Surrogate-model predictions

Sc on Hf's site next to interstitial Fe in monoclinic HfO2 in P21/c was studied in surrogate HSE06 hybrid DFT (remark: shallow levels aren't counted), where its trap level Et − Ev (2−/1−) equals 5.6 eV. K on C's site next to interstitial Be in 4H-SiC in P63mc was studied in surrogate HSE06 hybrid DFT, where its Eb for EF at the CBM (energy cost of separating the pair) equals 1.76 eV.